Machine-learning estimates, not calculations

When the CuS2(110)/In(101) interface is calculated with ML-r2SCAN+rVV10, the work of separation W_sep is 1.02 J/m2. When Fm-3m TiC(100) on P-3m1 SrMg2As2(0001) is calculated with ML-r2SCAN+rVV10 (remark: this method failed a lab check: work of separation), the work of separation W_sep is 0.96 J/m2.